Estimates for ideal, clean interfaces

formula & method & work per unit area to separate the interface into two free surfaces [J/m^2] \\
\hline
fcc Cu(111)/tetragonal Zr$_2$Ni(211) & ML-r2SCAN+rVV10 & 3.46 \\
P6/mmm VB2(10-12) on P6/mmm BaAg5(0001) & ML-r2SCAN+rVV10 & 2.31 \\